crystal & method & remark & valence band step from Si to GaAs [eV] \\
\hline
GaAs/Si on Si0.46875Ge0.53125(110) & ML-HSE06 + SOC & this method failed a lab check & 0.29 \\